Rough figures, taken from calculations and perturbed at random

{"compound": "BN", "space_group": "F-43m", "system": "interstitially diffusing H with charge +1, zinc-blende", "method": "approximate r2SCAN", "rate-limiting migration barrier (in all three dimensions) [eV]": 0.48}
{"compound": "GaAs", "space_group": "F-43m", "system": "Al_Ga bound to a nearest-neighbour Ga vacancy [-3], zinc-blende", "method": "approximate r2SCAN", "diffusion barrier (in all three dimensions) [eV]": 1.72}